Estimates from a network trained on simulations for real and hypothetical materials (not first-principles results).

compound; symmetry; case; method; remark; result
V3Ta on amorphous HfO2 with 7 O/nm² between them; -; -; ML-DFT (r2SCAN); a learned potential made the glass; unrelaxed work of separation 3.1 J/m²
K6Mg3Si4Ge2O18; P1; at 300 K; ML-DFT (r2SCAN); -; isotopically pure lattice thermal conductivity 1.2 W/(m K)
Ti4SiGe3; I41md; -; ML-DFT-PBEsol; -; energy of formation -0.7 eV/atom
CaMnZnP2; P3m1; T = 300 K; ML-r2SCAN+rVV10; -; isotopically pure lattice thermal conductivity 7 W/(m K)
NiAl (110)/Ba2HfS4 (001) interface; -; -; ML-r2SCAN+rVV10 with HSE06 band edges; this method failed a lab check; electron barrier -0.6 eV
Yb2C3; I-43d; -; ML-DFT (r2SCAN); -; bulk modulus 95 GPa
NaPO3 (sodium metaphosphate); R-3c; -; ML-r2SCAN+rVV10; -; bulk modulus 54 GPa
Mg2Cu5Zn5; Pmmm; -; ML-DFT (r2SCAN); -; energy of formation -0.1 eV/atom